Estimates for ideal, clean interfaces

According to surrogate r²SCAN+rVV10, Cmcm Zr3AlN(001) on F-43m BeTe(110) (remark: this method failed a lab check: work of separation) has a W_sep of 1.26 J/m2.

According to surrogate r²SCAN+rVV10, trigonal CaMg2As2(0001) on top of cubic PbS(111) has a W_sep of 0.81 J/m2.

According to surrogate r²SCAN+rVV10, Fm-3m TiN(100) on P4/nmm BaHfN2(001) (remark: this method failed a lab check: work of separation) has a W_sep of 1.13 J/m2.

According to surrogate r²SCAN+rVV10, tetragonal WSi2(110) on top of cubic CoAl(111) has a W_sep of 4.93 J/m2.

According to surrogate r²SCAN+rVV10, D03 LaMg3(100) on top of cubic HfO2(110) (remark: this method failed a lab check: work of separation) has a W_sep of 1.81 J/m2.

According to surrogate r²SCAN+rVV10, Fm-3m Li2O(111) on Fm-3m GeTe(111) has a W_sep of 0.31 J/m2.

At the surrogate r²SCAN+rVV10 level, high-temperature BaSiO3(001) on top of hexagonal BN(0001) shows a W_sep of 0.4 J/m2.

At the surrogate r²SCAN+rVV10 level, body-centered cubic K(100) on top of oP10-CrB4(101) shows a W_sep of 1.29 J/m2.

At the surrogate r²SCAN+rVV10 level, cubic Si(110) on top of trigonal Mg3Nb6O11(0001) shows a W_sep of 1.34 J/m2.

At the surrogate r²SCAN+rVV10 level, cubic V3Si(100) on top of CsCl-type HoRh(100) shows a W_sep of 4.79 J/m2.

According to surrogate r²SCAN+rVV10, NaCl-type InTe(100) on top of tetragonal Fe2B(101) has a W_sep of 1.61 J/m2.

At the surrogate r²SCAN+rVV10 level, orthorhombic Ag3PSe4(010) on top of tetragonal AgAlSe2(101) shows a W_sep of 0.37 J/m2.